Estimated by a model fitted to DFT

At the ML-r2SCAN+rVV10 level, L10 NbIr (110) on orthorhombic Mo₂C (010) shows a work of separation of 4.99 J/m2.